Task: estimate the ML-r²SCAN+rVV10 result for a (010)-oriented surface of orthorhombic thallium iodide.
Answer: ionization potential (IP) 5.34 eV

Task: estimate the ML-r²SCAN+rVV10 with HSE06 band edges result for rhombohedral GeTe(11-20) contacted by tetragonal Y2BiO2(001) (remark: this method failed a lab check).
Answer: Schottky barrier height for electrons 0.45 eV

Q: What does ML-r²SCAN give for WNiPt14 (P4/mmm)?
A: The elastic shear modulus is 81 GPa.

Q: What does ML-r²SCAN give for rhombohedral Al2ZnIrSc4 (R-3m)?
A: The bulk modulus is 101 GPa.

Q: What does ML-r²SCAN+rVV10 give for tetragonal AlGaAs2(100) [zincblende (110)]/fcc Ag(110) (remark: this method failed a lab check)?
A: The work of separation per unit area is 1.31 J/m2.

Task: estimate the ML-r²SCAN result for orthorhombic Ag2CoV3 (Cmmm).
Answer: predicted bandgap energy 0.00 eV

Task: estimate the ML-r²SCAN result for crystalline Nb3VC4 on amorphous HfO2 with 4.5 O/nm² between them (remark: a learned potential made the glass; this method failed a lab check).
Answer: WF_eff 3.98 eV

Task: estimate the ML-HSE06 with spin–orbit coupling result for ZnS0.5625Se0.125Te0.3125/GaAs0.125P0.625Sb0.25 on GaAs(001) (remark: this method failed a lab check).
Answer: band offset CBM(GaAs0.125P0.625Sb0.25) − CBM(ZnS0.5625Se0.125Te0.3125) 0.10 eV

Q: What does ML-r²SCAN give for rhombohedral Sr3PPt8 (R3m)?
A: The Drude plasma frequency is 3.53 eV.

Task: estimate the ML-r²SCAN result for rhombohedral KTlB2H8 (R-3m).
Answer: average electron effective mass 0.77 m0

Q: What does ML-r²SCAN give for amorphous Si50Fe23Mg19Ti8 oxide (remark: a learned potential made the glass)?
A: The static dielectric constant ε_0 is 7.6.

Task: estimate the ML-r²SCAN+rVV10 result for Rb2Sc4Cu4Se9 (C2/m).
Answer: E_form -1.39 eV/atom